This document contains no calculations or measurements, only machine-learned estimates of what each named method would give. Some random noise has been added.

Here the binding energy (separated minus paired, all defects neutral) for diamond containing one Co atom in an interstitial position and one B atom in an interstitial position as nearest neighbours is given by ML-estimated HSE06 as 4.68 eV.
Applied to the nearest-neighbour configuration of one O atom in an interstitial position and B at an interstitial site in zinc-blende InP, ML-estimated HSE06 gives the defect binding energy (pair and separate parts all uncharged, positive means bound) as about 3.2 eV.
With the ML-estimated r2SCAN functional, the relaxed work of separation (cost per unit area of detaching the film, with the impurity on the more favourable face) for TiN(001) on CrB-type NbB(010) with 7.2 atoms/nm² of O trapped beneath the film (remark: not checked against measurements) works out to 1.2 J/m².
Entry for the Mn-on-Si substitution next to Nb at an interstitial site in silicon: ML-estimated HSE06 neutral-pair binding energy (positive when the pair is more stable than its separate neutral parts) = about 2.4 eV.
According to ML-estimated r2SCAN, the interfacial work of separation (both surfaces relaxed, impurity retained by the one that binds it more strongly) for the interface between Au(001) and rutile-type SnO2(100) containing 5.5 F atoms per square nanometre (remark: not checked against measurements) equals about 1.5 J/m2.
Property: neutral-state binding energy; system: the nearest-neighbour pair of a single Br atom replacing Si and an extra N atom between lattice sites in silicon; ML-estimated HSE06 value: about 1.9 eV.
The ML-estimated HSE06 result for the pair binding energy (energy of the isolated neutral defects minus that of the neutral pair) of the Nb_Al substitutional defect as a nearest neighbour of the Sc_i defect in wurtzite AlN is -0.3 eV.
Using ML-estimated r2SCAN, we find that the interface segregation energy (referenced to the dopant inside the semiconductor, negative if the best interface site attracts it) for the Mo/Si(110) interface with substitutional Sb on the Si site (remark: an idealized interface) is about -1.0 eV.
